Compound  Space group  Theory  Specific surface energy [J/m2]
monoclinic Ba3In3N5(201) surface  C2/c, monoclinic  ML-r2SCAN meta-GGA  0.69
triclinic Te17La12(100) surface  P1, triclinic  ML-r2SCAN+rVV10  0.64